ML-r2SCAN+rVV10 gives Ac3CeCs4S8 in R-3m an energy separation to the next conduction band of the same spin of 0.02 eV.
ML-HSE06 predicts that Ho2MgTe6Se6S4 in Fd-3m has a sub-bandgap reflectance of 0.306.
ML-r2SCAN gives BiO3Ru in Pnma a binding energy per atom relative to free atoms (SOC included) of 4.33 eV per atom.
ML-r2SCAN gives SrLaCu2Ga2 in P-3m1 an interband imaginary permittivity ε″ at 3 eV of 5.32.
ML-r2SCAN predicts that BiO6Sr2Y in C2/m has an elastic stiffness C13 of 92 GPa.
ML-r2SCAN shifted to the HSE06 gap gives BiAuO2 in P212121 a V_d of 10.2.
ML-r2SCAN+rVV10 gives La4SnAs2Se in P2/m a luminous transmittance of a 10 nm thick film of 47.5 %.
ML-r2SCAN gives NiC2N4H2 in Pnnm a hole effective mass along [001] of 0.95 mₑ.